Calculated results with some random noise added

Crystal  Symmetry  Case  Theory  Remark  Charge-state transition level (+2/+1) under the CBM [eV]
monoclinic ZrO2  P21/c  F on O's site next to Sr on Zr's site  approximate HSE06  the host may rearrange around F_O–Sr_Zr(+2); the host may rearrange around F_O–Sr_Zr(+1)  4.35
sapphire (aluminium oxide)  -  O_i–Ga_Al complex  approximate HSE06  the host may rearrange around Ga_Al–O_i(+2)  7.8